Neural-network predictions for possibly hypothetical materials (not simulated directly)

Compound & Theory & Remark & E$_c$(second layer) - E$_c$(first layer) [eV] \\
\hline
MgS/In0.25Ga0.75As on InP(001) & ML-HSE06+SOC & this method failed a lab check & -1.1 \\
ZnSe$_{0.6875}$Te$_{0.3125}$/ZnS$_{0.25}$Se$_{0.75}$ heterojunction, (110) orientation, at the in-plane lattice constant of Ge & ML-HSE06+SOC & this method failed a lab check & -0.2 \\
Si$_{0.0625}$Ge$_{0.9375}$/Si$_{0.8125}$Ge$_{0.1875}$ heterojunction, (001) orientation, at the in-plane lattice constant of Ge & ML-HSE06+SOC & this method failed a lab check & -0.6 \\
In$_{0.25}$Ga$_{0.75}$As/In$_{0.4375}$Ga$_{0.5625}$As heterojunction, (001) orientation, at the in-plane lattice constant of GaP$_{0.9375}$Sb$_{0.0625}$ & ML-HSE06+SOC & this method failed a lab check & -0.1 \\
Al$_{0.75}$Ga$_{0.25}$As/AlP$_{0.875}$Sb$_{0.125}$ heterojunction, (001) orientation, at the in-plane lattice constant of Si & ML-HSE06+SOC & this method failed a lab check & -0.3 \\
MgSe0.0625Te0.9375/InSb on InSb(001) & ML-HSE06+SOC & this method failed a lab check & -1.3 \\
In$_{0.1875}$Ga$_{0.8125}$As$_{0.375}$Sb$_{0.625}$/In$_{0.75}$Al$_{0.25}$As$_{0.75}$Sb$_{0.25}$ heterojunction, (001) orientation, at the in-plane lattice constant of InAs & ML-HSE06+SOC & this method failed a lab check & -0.1 \\
In$_{0.5}$Al$_{0.3125}$Ga$_{0.1875}$As/In$_{0.8125}$Al$_{0.1875}$P heterojunction, (001) orientation, at the in-plane lattice constant of Al$_{0.9375}$Ga$_{0.0625}$As & ML-HSE06+SOC & this method failed a lab check & 0.2 \\
In0.75Ga0.25As0.625Sb0.375/Cd0.5625Mg0.4375S0.75Se0.25 on GaSb(001) & ML-HSE06+SOC & this method failed a lab check & 0.5 \\
In0.4375Ga0.5625As0.8125P0.1875/GaAs on In0.375Ga0.625As(001) & ML-HSE06+SOC & this method failed a lab check & 0.1 \\
In$_{0.25}$Ga$_{0.75}$As/In$_{0.3125}$Al$_{0.375}$Ga$_{0.3125}$As heterojunction, (001) orientation, at the in-plane lattice constant of GaP & ML-HSE06+SOC & this method failed a lab check & 0.1 \\
Si$_{0.03125}$Ge$_{0.96875}$/AlP$_{0.75}$Sb$_{0.25}$ heterojunction, (001) orientation, at the in-plane lattice constant of GaAs & ML-HSE06+SOC & this method failed a lab check & -0.3 \\